# ML estimates for possibly hypothetical materials (not first-principles results)

crystal, symmetry, theory, bulk modulus B [GPa]
K5Cl8, "C2/m, No. 12", ML-r²SCAN+rVV10, 15.5